- CaRu2In7 (space group I4/mmm): ML-DFT-r2SCAN shear modulus 37 GPa
- orthorhombic WVO3 (space group C222_1): ML-DFT-r2SCAN shear modulus 80 GPa
- AgAlGeO4 (space group R3c): ML-DFT-r2SCAN shear modulus 18 GPa
- tetragonal Cr2AlB2 (space group P4/mbm): ML-DFT-PBEsol shear modulus 199 GPa
- triclinic Ca2V2AgAs2O11 (space group P1): ML-DFT-r2SCAN shear modulus 49 GPa
- monoclinic BiMoO4Cl (space group C2/m): ML-DFT-r2SCAN shear modulus 14 GPa
- orthorhombic ordered Zr0.8Ti0.2 (space group Ibam): ML-DFT-r2SCAN shear modulus 37 GPa
- MgPd2Sb (space group Fm-3m): ML-r²SCAN+rVV10 shear modulus 30 GPa